# Learned estimates of DFT results

Q: What does ML-DFT-r2SCAN give for WB on AlGaN2(10-10)?
A: The interface energy is 2.45 J/m².

Q: What does ML-DFT-r2SCAN give for the RhTe2/InP(110) contact?
A: The interface energy is 0.57 J/m².

Task: estimate the ML-DFT-r2SCAN result for the TaB2/GaSb(110) contact.
Answer: interface energy 1.30 J/m²

Q: What does ML-DFT-r2SCAN give for YC2 on InAs(001)?
A: The interface energy is -0.32 J/m².